Estimated by a model fitted to DFT

ML-HSE06 run on theta-Al2O3 [C2/m], Ti-for-Al substitution neighboring a Li-for-Al substitution (TiAl–LiAl) (remark: shallow levels aren't counted) finished: transition level above valence band (0/-1) = 1.03 eV
ML-estimated HSE06 run on GaAs, Si-for-Ga substitution neighboring a Fe-for-Ga substitution (SiGa–FeGa) finished: binding energy (positive if they attract) (Fe_Ga(0) + Si_Ga(+1) → Fe_Ga–Si_Ga(+1)) = 0.05 eV
estimated HSE06 run on 4H-SiC [P63mc], Cd on Si's site next to Mg on Si's site finished: binding energy (positive if they attract) (Cd_Si(-2) + Mg_Si(-2) → Cd_Si–Mg_Si(-4)) = -1.84 eV
ML-HSE06 run on zinc blende SiGe, O interstitial neighboring a Be-for-Si substitution (O(i)–Be(Si)), ordered alloy structure finished: binding energy (positive if they attract) (Be_Si(-2) + O_i(0) + 2 h⁺ → Be_Si–O_i(0)) = 0.35 eV
ML-predicted HSE06 run on beta-Ga2O3 [C2/m], P-for-Ga substitution neighboring a Cd-for-Ga substitution (PGa–CdGa) finished: binding energy (positive if they attract) (Fermi level at the host's own trapped hole's level) = 0.18 eV
ML-predicted HSE06 run on cubic Sc2O3 [Ia-3], As on Sc's site next to Cu on Sc's site (remark: shallow levels aren't counted) finished: transition level above valence band (+1/0) = 2.47 eV
surrogate HSE06 run on monoclinic HfO2, La-for-Hf substitution neighboring an In-for-Hf substitution (LaHf–InHf) finished: binding energy (positive if they attract) (between neutral defects) = 1.25 eV
ML-HSE06 run on m-ZrO2, Lu-for-Zr substitution neighboring a La-for-Zr substitution (LuZr–LaZr) (remark: shallow levels aren't counted) finished: transition level below conduction band (+2/+1) = 4.94 eV
ML-HSE06 run on GaSb, O interstitial neighboring the H interstitial (O(i)–H(i)) (remark: shallow levels aren't counted) finished: transition level below conduction band (+1/-1) = 0.21 eV
ML-HSE06 run on cubic In2O3, Cu interstitial neighboring a Ca-for-In substitution (Cu(i)–Ca(In)) finished: binding energy (positive if they attract) (Fermi level at the host's own trapped hole's level) = 0.85 eV
surrogate HSE06 run on β-Si3N4, S-for-N substitution neighboring a Be-for-Si substitution (SN–BeSi) finished: binding energy (positive if they attract) (Be_Si(0) + S_N(+1) → Be_Si–S_N(+1)) = 1.82 eV
estimated r2SCAN run on orthorhombic Si2N2O, Zr(i) diffusion, neutral finished: migration barrier = 1.09 eV